| formula | method | remark | effective work function [eV] |
|---|---|---|---|
| BeRh on amorphous ZrO2 | ML-r²SCAN | a learned potential made the glass; this method failed a lab check | 4.17 |
| a-ZrO2–largely disordered LaMg interface | ML-r²SCAN | a learned potential made the glass; this method failed a lab check | 3.50 |
| a-HfO2–Re3Fe interface | ML-r²SCAN | a learned potential made the glass; this method failed a lab check | 4.13 |
| a-HfO2–PdTa interface | ML-r²SCAN | a learned potential made the glass; this method failed a lab check | 4.02 |